According to ML-r2SCAN meta-GGA, Sr2Ho2Zn3Ga2Ir (P2/m, #10) has an E_form of -0.50 eV atom⁻¹.